Formula  Symmetry  Case  Method  Mean of the two principal surface stresses (tension positive) [N/m]
monoclinic BiDy(CO3)2  C2/c  (001) surface  ML-r2SCAN  1.57
rhombohedral LiNi8Si8Te8  R-3m  (10-11) surface  ML-r2SCAN  0.31
CaF2  Pm  (010) surface  ML-r2SCAN  0.62
cubic LaAl3  Pm-3m  (111) surface  ML-r2SCAN  0.69
monoclinic Sr3Pd4Sb2  C2/m  (31-3) surface  ML-r2SCAN+rVV10  0.71
tetragonal Pd5TlAs  P4/mmm  (101) surface  ML-r2SCAN  1.05
triclinic RbP15  P-1  (1-11) surface  ML-r2SCAN+rVV10  0.03
CePt2Si2  I4/mmm  (001) surface  ML-r2SCAN  1.07